Machine-learning estimates, not calculations

Q: What does ML-estimated HSE06 give for Te at a site normally held by S paired with Sc substituting for Zn at nearest-neighbour distance in zinc-blende ZnS (space group F-43m)?
A: The neutral complex dissociation energy is 0.26 eV.